# Estimates from a network trained on simulations

Formula, Space group, Case, Functional, Remark, Result
Rb₂SiAs₂, Ibam, at a temperature of 300 K, ML-r²SCAN+rVV10, -, isotopically pure κph 1.53 W m⁻¹ K⁻¹
Zr₂TeO₇, P2₁/c, -, ML-r²SCAN+U, -, heat of formation -2.67 eV atom⁻¹
Si₁₂Te₁₅Se₄S₅, P4/mmm, -, ML-r²SCAN+rVV10, -, CBM effective mass 0.62 m0
"amorphous SiO₂/HfO₂ with a mixed-oxide dipole layer (75% Pb, 25% Cs)", -, -, ML-DFT-r2SCAN, a learned potential made the glass; this method failed a lab check; the HfO2 is largely crystalline, ΔVt -1.329 V
AlBiTeO₆, P312, Pb atom occupying a Bi lattice site (PbBi), ML-r²SCAN with HSE06 band edges, further charges may be stable, acceptor ionization energy (0/−) 1.02 eV
crystalline Mo₃NbC₄/a-Al₂O₃, -, -, ML-DFT-r2SCAN, a learned potential made the glass; this method failed a lab check, effective workfunction Φ_eff 4.18 eV
HgBaRbSb, Pmmn, -, ML-G0W0 with spin-orbit coupling, -, estimated VBM–CBM gap 1.06 eV
C₉H₁₀Br₃NO, P1̄, -, ML-r²SCAN+rVV10, -, bulk modulus K 12.5 GPa
UY₂Rb₃Te₆, C2/m, -, ML-DFT-r2SCAN, without LO-TO splitting, top zone-centre optical mode 159 1/cm
BeGe₂PdF₁₂, Pnma, -, ML-DFT-r2SCAN, -, CBM effective mass 33 m0
Hg4TiO6, Cc, -, ML-DFT-r2SCAN, -, static dielectric constant ε0 15.0
a-WSiP (atomic ratio W:Si:P = 41:7:52), -, -, ML-DFT-r2SCAN, a learned potential made the glass, ρ 10.05 g/cc